Machine-learning estimates, not calculations

{"compound": "diamond cubic Si", "space_group": "Fd-3m", "system": "complex of substitutional selenium on the silicon sublattice and an iron atom at an interstitial site", "method": "ML-estimated HSE06", "remark": "shallow levels aren't counted", "distance of the +2/+1 level below the conduction band [eV]": 0.67}